Estimates, from a fitted model

For each compound: ML-estimated formation enthalpy [eV atom⁻¹]; ML-estimated total thermal conductivity [W/(m K)]
Ag7SbSe6 (space group P213): -0.17, 0.245
Eu2H3Cl: -1.25, 3.28
Cs₂K₄PrYCl₁₂: -2.44, 0.66
KScN₂O₇: -1.40, 1.60
LiH4C6SeCl9O4: -0.61, 1.16
CuI₂ (copper iodide): -0.23, 1.48
ZrAlO₂ (zirconium aluminum oxide) (space group Fm-3m): -2.90, 11.1
SmY₅ intermetallic: -0.05, 9.6